1. CsNaFCl (space group P4/nmm, tetragonal): ML-HSE06 estimated band gap 6.68 eV
2. Sr₂MnAlO₅ (space group Pccn, orthorhombic): ML-HSE06 estimated band gap 3.35 eV
3. KInP2O7 (space group P1): ML-G0W0 with spin-orbit coupling estimated band gap 7.56 eV
4. ZnSr₆NiO₈ (space group P4/mmm, tetragonal): ML-HSE06 estimated band gap 3.09 eV